Properties predicted by machine learning (not calculations).

We ran ML-r2SCAN+rVV10 on amorphous germanium-arsenic-antimony-tellurium (26 at.% Ge, 13 at.% As, 24 at.% Sb and 37 at.% Te) (remark: a learned potential made the glass) and found that its formation energy is 0.08 eV/atom. When Tl2ThSnS4 [P2/m, #10] is calculated with ML-hybrid DFT (HSE06), the estimated band gap is 1.30 eV. When crystalline Y3NbC4/amorphous ZrO2, with 4.5 interfacial O atoms per nm² is calculated with ML-DFT (r2SCAN) (remark: a learned potential made the glass), the unrelaxed work of separation is 3.86 J/m². We ran ML-r2SCAN with HSE06 band edges on Ti2N/Ge(001) (remark: this method failed a lab check) and found that its electron barrier is 0.54 eV. When AuAl2/ZnSe(110) is calculated with ML-DFT (r2SCAN), the interface energy is 0.75 J/m². When a (101)-oriented surface of C14H20CaO2 [Fdd2, #43] is calculated with ML-DFT (r2SCAN), the surface energy is 0.10 J/m². When amorphous Ga32Si10Te36Se22 is calculated with an ML model of a learned potential, the density is 4.59 g/cm³. We ran ML-r2SCAN with HSE06 band edges on Ni on Te's site in Zn2MoO4(TeO3) [P21] (remark: further charges may be stable) and found that its transition level above valence band (0/-1) is 1.95 eV. We ran ML-r2SCAN+rVV10 with HSE06 band edges on a Hf3AlN(001)/Ca2ZnN2(001) stack (remark: this method failed a lab check) and found that its electron barrier is 0.43 eV. When Zn3Ga2Ge2 [P-3m1, #164] is calculated with ML-DFT (r2SCAN), the shear modulus is 19.1 GPa. We ran ML-DFT (r2SCAN) on the B_Si + Si_B antisite pair in LaSiBO5 [P31, #144] (charge: 0) and found that its energy to exchange two nearby atoms is 1.38 eV. We ran ML-DFT (r2SCAN) on amorphous SiO2/HfO2 with an oxide layer of 75% C and 25% Y (remark: a learned potential made the glass; this method failed a lab check; the HfO2 is largely crystalline) and found that its threshold shift is -0.505 V.